Learned estimates of DFT results

Y13ZnP3AuS8 (space group P-3m1); ML-r2SCAN; elastic shear modulus 51 GPa
Sr4PrO6(01-12) (space group R-3c); ML-r2SCAN; E_surf 0.75 J/m2
La6Ni2Cu(103) (space group Immm); ML-r2SCAN; vacuum work function 2.80 eV
ordered Hf0.75Zr0.25Sn(0001) (space group R3); an ML model of the study of adsorption in HSE06 (starting from r2SCAN's structures); DFT-HSE06 adsorption energy of atomic nitrogen -1.79 eV
Na5AuAs2 (space group R-3m); ML-r2SCAN; estimated band gap 0.77 eV
Na2FeSe2(010) (space group Ibam), from the bulk band edges; ML-HSE06; valence band maximum below the vacuum level 4.37 eV
two-layer InI slab; ML-r2SCAN+rVV10 (remark: this method failed a lab check); interfacial work of separation 0.267 J/m2
β-Al0.25In0.25Ga1.5O3/β-Al1.5In0.5O3 on β-Ga2O3(001); an ML model of a dielectric-dependent hybrid + SOC (remark: this method failed a lab check); conduction band step from β-Al0.25In0.25Ga1.5O3 to β-Al1.5In0.5O3 0.78 eV